Learned estimates of DFT results for possibly hypothetical materials

With ML-r2SCAN, we obtain for Sn4SbY5 (I4/mmm, #139) a least unscreened plasma energy over polarisations of 2.38 eV. With ML-r2SCAN, we obtain for Mg2Al4Sn3Ge (C2/m) a least unscreened plasma energy over polarisations of 3.73 eV. Calculations on Ba2MgAg3 (P63/mmc, #194) with ML-r2SCAN yield a least unscreened plasma energy over polarisations of 3.04 eV. Calculations on Y2MgNi4Ge3 (P-4m2, #115) with ML-r2SCAN yield a least unscreened plasma energy over polarisations of 3.44 eV. With ML-r2SCAN, we obtain for Ti3Ni2SbRu5Rh7 (Imm2, #44) a least unscreened plasma energy over polarisations of 2.26 eV. With ML-r2SCAN, we obtain for Ba20MgAg3Pt16 (Pmna, #53) a least unscreened plasma energy over polarisations of 1.65 eV. With ML-r2SCAN, we obtain for La3Ti6AgPt8Au9 (C2/m, #12) a least unscreened plasma energy over polarisations of 1.74 eV. Calculations on BaIrAs2 (Cmcm, #63) with ML-r2SCAN yield a least unscreened plasma energy over polarisations of 2.38 eV. With ML-r2SCAN, we obtain for RuRh4Ga5 (P4/mmm, #123) a least unscreened plasma energy over polarisations of 4.15 eV. With ML-r2SCAN, we obtain for BaPdCuSbAs (P4/nmm, #129) a least unscreened plasma energy over polarisations of 2.11 eV. Calculations on GaFe7Co5Mo (P4/mmm, #123) with ML-r2SCAN yield a least unscreened plasma energy over polarisations of 3.39 eV. Calculations on Mg2PtP (Amm2) with ML-r2SCAN yield a least unscreened plasma energy over polarisations of 3.85 eV. With ML-r2SCAN, we obtain for Pt4CoAs (P4/mcc, #124) a least unscreened plasma energy over polarisations of 3.47 eV. With ML-r2SCAN, we obtain for Ti4SiN2Te (P-6m2, #187) a least unscreened plasma energy over polarisations of 2.71 eV. Calculations on IrFeAu (P4/nmm, #129) with ML-r2SCAN yield a least unscreened plasma energy over polarisations of 3.58 eV. Calculations on Mg5PtGa2 (Pbam) with ML-r2SCAN yield a least unscreened plasma energy over polarisations of 4.89 eV. Calculations on HfZnCo4 (P-1, #2) with ML-r2SCAN yield a least unscreened plasma energy over polarisations of 3.03 eV. With ML-r2SCAN, we obtain for BaLa5Ga3 (P63/mcm) a least unscreened plasma energy over polarisations of 1.94 eV. With ML-r2SCAN, we obtain for Ca2Ga (P-62m, #189) a least unscreened plasma energy over polarisations of 1.49 eV. Calculations on CsSr2 (P63/mmc, #194) with ML-r2SCAN yield a least unscreened plasma energy over polarisations of 1.71 eV. With ML-r2SCAN, we obtain for AlTiPd4Zn2 (P4/mmm, #123) a least unscreened plasma energy over polarisations of 4.13 eV. With ML-r2SCAN, we obtain for Ba2NbZn3Si3Sn (P-4m2) a least unscreened plasma energy over polarisations of 1.09 eV. Calculations on YMnRu (Imma, #74) with ML-r2SCAN yield a least unscreened plasma energy over polarisations of 3.01 eV. With ML-r2SCAN, we obtain for La3Mn2Fe2Ni7 (P42/m, #84) a least unscreened plasma energy over polarisations of 2.05 eV.